Compound & Space group & Case & Method & Remark & Result \\
\hline
glassy Si27Sb15Te58 & - & - & ML-r²SCAN+D3 & a learned potential made the glass & estimated electronic band gap ignoring tail states 1.30 eV \\
stack with Nb oxide between amorphous SiO2 and amorphous HfO2 & - & - & ML-r2SCAN meta-GGA & a learned potential made the glass; this method failed a lab check; the HfO2 is largely crystalline & V_t shift -0.238 V \\
Rb2CdSnS4 & C2/c & (110) surface & ML-RPBE & - & RPBE adsorption energy of O 1.80 eV \\
ordered K0.5Rb0.5B3O5 & P-1 & at a temperature of 300 K & ML-r2SCAN meta-GGA & - & k_L (no isotope scattering) 1.52 W/(m K) \\
a-HfSiO4 covered by crystalline Ru3Pt, with 4.5 interfacial O atoms per nm² & - & - & ML-r2SCAN meta-GGA & a learned potential made the glass & work of separation with slabs frozen at the interface geometry 0.95 J m-2 \\
La2ZnMnO6 & Pccn & - & ML-r²SCAN+U & - & effective hole mass 1.58 m0 \\
Pm-3m barium stannate (100) with an I4/mmm Ca4As2O(001) overlayer, fit 2 & - & - & ML-r²SCAN+rVV10 & this method failed a lab check & interfacial work of separation 1.84 J m-2 \\
Cu2Au6In & C2/m & - & ML-r2SCAN meta-GGA & - & estimated bandgap energy 0.00 eV \\